Predictions of a model fitted to DFT for materials that may not exist (not first-principles results):

## YAgAl2 (space group R-3m, No. 166)
ML-r²SCAN results
abs. cross section per particle volume (small sphere in water, 400–700 nm): 14 μm²/μm³